Estimated by a model fitted to DFT

estimated HSE06 hybrid DFT gives Li on Si's site next to Zr on Si's site in α-quartz SiO2 in P3221 (remark: shallow levels aren't counted) an ε(0/-) − E$_v$ of 2.07 eV. surrogate r2SCAN meta-GGA gives Se migration by the vacancy mechanism in Si3N4 in P63/m (β-phase, on N's site, paired with a vacancy of N, charge 0) a migration barrier of 5.3 eV. surrogate HSE06 hybrid DFT gives Be on Hf's site next to interstitial C in HfZrO4 in Pc (an ordered alloy) (remark: shallow levels aren't counted) an ε(-/2-) − E$_v$ of 3.91 eV. surrogate HSE06 hybrid DFT predicts that the C-Ni pair ($\mathrm{C_{O}}$–$\mathrm{Ni_{i}}$) in MgO has a complex binding energy for $\mathrm{C_{O}}$′ + $\mathrm{Ni_{i}}^{•}$ → ($\mathrm{C_{O}}$-$\mathrm{Ni_{i}}$)$^{×}$ (isolated defects minus complex) of 1.96 eV. surrogate HSE06 hybrid DFT predicts that the Ca-Si pair ($\mathrm{Ca_{Sn}}$–$\mathrm{Si_{Sn}}$) in rutile SnO$_2$ (remark: shallow levels aren't counted) has an ε(2+/+) − E$_v$ of 0.03 eV. ML-predicted HSE06 hybrid DFT gives the C-Na pair ($\mathrm{C_{La}}$–$\mathrm{Na_{i}}$) in hexagonal La$_2$O$_3$ a complex binding energy for $\mathrm{C_{La}}^{•••}$ + $\mathrm{Na_{i}}^{•}$ → ($\mathrm{C_{La}}$-$\mathrm{Na_{i}}$)$^{••••}$ (isolated defects minus complex) of 0.36 eV. ML-estimated HSE06 hybrid DFT predicts that $\mathrm{Nb_{i}}$ migration in rhombohedral LaAlO$_3$ (net charge +5) has a migration barrier of 2.96 eV. ML-predicted HSE06 hybrid DFT predicts that the Nb-Nb pair ($\mathrm{Nb_{Hf}}$–$\mathrm{Nb_{Hf}}$) in monoclinic HfO$_2$ in #14 (remark: shallow levels aren't counted) has an ε(2+/+) − E$_v$ of 3.51 eV.